# Predictions of a model fitted to DFT for possibly hypothetical materials (not simulated directly)

Th12Zn4Si2Pd45 (Amm2) | ML-r2SCAN meta-GGA | bulk modulus 149 GPa
GaAlN2 (Pna21), aluminum–gallium anti-site defect pair, charge: 0 | ML-r2SCAN meta-GGA | energy to exchange two nearby atoms 0.10 eV
PtCoO2 on top of 3C-SiC(100) | ML-r²SCAN with HSE06 band edges (remark: this method failed a lab check) | electron barrier 0.35 eV
Au2ZnTa3 (R-3), (10-11) surface | ML-r2SCAN meta-GGA | adsorption energy of S by r2SCAN -2.89 eV